Estimates, from a fitted model

Each compound, then its ML-estimated band gap [eV]
Rb$_{2}$AgBiBr$_{2.7}$I$_{3.3}$: 2.02
HfS$_{0.98}$O$_{0.02}$Se: 1.48
V$_{3}$N$_{5}$ [Cmcm]: 0.57
Tl$_{2}$InAgBr$_{6}$: 2.58
GaAs$_{2}$: 0.91
Ba$_{2}$NdGa$_{5}$O$_{11}$: 4.43
CsGd9Zn4Se18: 2.08
Zn$_{0.93}$Mn$_{0.07}$Te: 2.29
Hg$_{7.5}$P$_{4}$Br$_{0.3}$Cl$_{5.7}$: 2.14
AgAl$_{0.17}$Ga$_{0.83}$O$_{2}$: 2.59
Na$_{3}$Nb$_{9}$(SO$_{8}$)$_{4}$: 3.34
Sr5La3BrO9: 4.77
MnCdAg$_{2}$Te$_{2}$Se: 1.21
Dy(AlS$_{2}$)$_{3}$: 2.90
Sr$_{3}$CoHg$_{3}$Ge$_{3}$Se$_{13}$: 1.89
Li$_{0.7}$H$_{0.3}$Ta$_{3}$Bi$_{4}$O$_{12}$: 3.48
Sb$_{0.46}$Bi$_{0.54}$SeI: 1.40
Ga$_{3}$Ag$_{3}$GeSe$_{8}$: 1.87
In0.65Ga0.35N: 1.50
SnHgSiSe$_{4}$: 1.75
Ca$_{0.4}$Eu$_{0.001}$I$_{1.599}$Br: 1.78
Rb2S0.01Se0.99Cl6: 2.59
Cr$_{0.08}$Sc$_{0.92}$PO$_{4}$ [I4$_{1}$/amd]: 5.25
Pr$_{1.5}$Ho$_{0.5}$Ru$_{2}$O$_{7}$: 0.35